All results below come from a machine-learned surrogate that estimates what the named method would give; none is a calculation or measurement. Some random noise has been added.

Result for ZnS with Ni at an interstitial site sitting right next to Y occupying one Zn site (remark: all defects neutral), ML-HSE06 level, defect-pair binding energy: 0.7 eV.
What does ML-HSE06 give for the binding energy (energy released when two neutral defects form a neutral pair) of a single Bi atom replacing O as a nearest neighbour of interstitial Zr in rutile GeO2? 0.33 eV.
For the defect-pair binding energy of one Li atom in an interstitial position next to F at an interstitial site in InGaAs2 (remark: all defects neutral), ML-HSE06 yields about 0.9 eV.
As for an extra Ti atom between lattice sites and an extra Mo atom between lattice sites side by side in SrTiO3 (I4/mcm) (remark: all defects neutral), the defect-defect binding energy with ML-HSE06 comes out at about 1.8 eV.
[ML-HSE06] The neutral complex binding energy for the nearest-neighbour pair of a single Cl atom replacing O and one Ta atom in place of a host Sn atom in SnO is about 0.3 eV.
